Machine-learning estimates, not calculations

1. α-alumina, Cl-Sr pair (Cl<sub>O</sub>–Sr<sub>Al</sub>): ML-HSE06 binding energy (isolated defects minus complex) for (Cl<sub>O</sub>–Sr<sub>Al</sub>) (q = +3) from Cl<sub>O</sub> (q = +1) + Sr<sub>Al</sub> (q = +2) 0.3 eV
2. rutile germanium dioxide, Zn-vacancy pair (Zn<sub>Ge</sub>–v<sub>Ge</sub>): estimated HSE06 (remark: shallow levels aren't counted) (2-/1-) level relative to the valence band maximum 1.71 eV
3. rhombohedral lanthanum aluminate, F-Sr pair (F<sub>O</sub>–Sr<sub>La</sub>): ML-HSE06 binding energy (isolated defects minus complex) for E<sub>F</sub> at the VBM 0.03 eV
4. monoclinic zirconia, Al-W pair (Al<sub>Zr</sub>–W<sub>Zr</sub>): estimated HSE06 binding energy (isolated defects minus complex) for E<sub>F</sub> at midgap 0.74 eV
5. rutile tin dioxide, vacancy-Mn pair (v<sub>Sn</sub>–Mn<sub>i</sub>): ML-estimated HSE06 binding energy (isolated defects minus complex) for (v<sub>Sn</sub>–Mn<sub>i</sub>) (q = -1) from v<sub>Sn</sub> (q = -2) + Mn<sub>i</sub> (q = +1) 5.86 eV
6. gallium arsenide, F-Li pair (F<sub>As</sub>–Li<sub>i</sub>): estimated HSE06 binding energy (isolated defects minus complex) for (F<sub>As</sub>–Li<sub>i</sub>) (q = -1) from F<sub>As</sub> (q = -2) + Li<sub>i</sub> (q = +1) 1.35 eV
7. bixbyite indium oxide, F-Mn pair (F<sub>O</sub>–Mn<sub>In</sub>): ML-estimated HSE06 binding energy (isolated defects minus complex) for E<sub>F</sub> at midgap -0.03 eV
8. h-boron nitride, Cl-In pair (Cl<sub>N</sub>–In<sub>B</sub>): ML-estimated HSE06 binding energy (isolated defects minus complex) for neutral defects 2.65 eV
9. tetragonal hafnium silicate (I4<sub>1</sub>/amd), Zn-vacancy pair (Zn<sub>Hf</sub>–v<sub>Si</sub>): surrogate HSE06 binding energy (isolated defects minus complex) for (Zn<sub>Hf</sub>–v<sub>Si</sub>) (q = -6) from Zn<sub>Hf</sub> (q = -2) + v<sub>Si</sub> (q = -4) -1.94 eV
10. Si2N2O (Cmc21), Au migration by the interstitial mechanism, orthorhombic, charge 0: ML-predicted HSE06 migration barrier 0.5 eV
11. baddeleyite-type hafnium oxide, B-Li pair (B<sub>Hf</sub>–Li<sub>i</sub>): surrogate HSE06 (remark: shallow levels aren't counted) (0/1+) level relative to the valence band maximum 0.78 eV
12. germanium, Ge-vacancy-assisted migration of Ge-site Ba, charge state +2: ML-predicted r²SCAN migration barrier 2.35 eV
13. zinc oxide, C-N pair (C<sub>O</sub>–N<sub>O</sub>): ML-estimated HSE06 (remark: shallow levels aren't counted) (1+/3+) level relative to the valence band maximum 1.24 eV
14. 3C-silicon carbide, N<sub>i</sub> diffusion, charge state -1: ML-r²SCAN migration barrier 2.43 eV
15. alpha-quartz silica (P3<sub>2</sub>21), Nb-P pair (Nb<sub>Si</sub>–P<sub>Si</sub>): ML-predicted HSE06 binding energy (isolated defects minus complex) for E<sub>F</sub> at midgap -0.18 eV
16. C (Fd-3m), I migration by the interstitial mechanism, diamond-cubic, charge +1: ML-r²SCAN migration barrier 6.11 eV